compound & symmetry & method & remark & estimated E$_{g}$ [eV] \\
\hline
rhombohedral RuMg$_{2}$Cl$_{6}$ & R$\bar{3}$, rhombohedral & ML-r2SCAN+rVV10 & - & 2.23 \\
Fe4Pd9Pt10Rh3 & R3 & ML-r2SCAN & - & 0.00 \\
orthorhombic GaCr$_{12}$Si$_{3}$ & Pmmm, orthorhombic & ML-r2SCAN & - & 0.00 \\
monoclinic V$_{2}$K$_{4}$O$_{5}$Se$_{2}$ & C2/m, monoclinic & ML-r2SCAN & - & 1.69 \\
tetragonal Pd$_{13}$AgNi$_{3}$Mg$_{3}$Hf$_{2}$ & P4mm, tetragonal & ML-r2SCAN & - & 0.00 \\
orthorhombic Nb$_{2}$SmN$_{4}$ & Cmcm, orthorhombic & ML-r2SCAN & 4f levels left out & 0.00 \\
orthorhombic PbSr$_{2}$RaTe$_{4}$ & Pmmm, orthorhombic & ML-r2SCAN & - & 2.13 \\
orthorhombic PdN$_{2}$S & Cmcm, orthorhombic & ML-r2SCAN+rVV10 & - & 0.28 \\
cubic Sc$_{5}$Sn$_{2}$PPt$_{3}$ & P$\bar{4}$3n, cubic & ML-r2SCAN & - & 0.00 \\
K2Cu2GeSe4 & Ibam & ML-r2SCAN+rVV10 & - & 0.97 \\
monoclinic SnMg$_{10}$Sb$_{2}$P$_{5}$ & C2/m, monoclinic & ML-r2SCAN+rVV10 & - & 0.04 \\
monoclinic ThHgI$_{6}$ & C2/c, monoclinic & ML-r2SCAN+U+rVV10 & - & 2.26 \\